# A fitted model's guesses for possibly hypothetical materials

* SbCoO3 [Pnma], at 300 K: ML-r2SCAN+U isotopically pure lattice thermal conductivity 3 W/(m·K)
* Ba₂Sr₄Sn₃Se₆S₆ [No. 25], temperature: 300: ML-r²SCAN directionally averaged lattice thermal conductivity κl at room temperature for a monoisotopic composition (Peierls–Boltzmann equation, r2SCAN) 0.9 W/(m·K)
* Sr5UBiP4 [P-1], at 300 K: ML-r2SCAN+rVV10 isotopically pure lattice thermal conductivity 1.9 W/(m·K)
* Cs3Ta2AsS11 [P21/c], temperature: 300: ML-r2SCAN+rVV10 directionally averaged lattice thermal conductivity κl at room temperature for a monoisotopic composition (Peierls–Boltzmann equation, r2SCAN) 0.5 W/(m·K)